Estimated by a model fitted to DFT

Q: What does ML-predicted HSE give for the complex formed by manganese incorporated on the gallium sublattice and tellurium incorporated on the nitrogen sublattice in gallium mononitride (GaN) (remark: shallow levels aren't counted)?
A: The transition level above valence band (+1/0) is 1.56 eV.

Task: estimate the ML-predicted HSE result for the complex formed by copper incorporated on the hafnium sublattice and interstitial sodium in monoclinic hafnium(IV) oxide (P21/c) (remark: shallow levels aren't counted).
Answer: transition level above valence band (+2/+1) 0.15 eV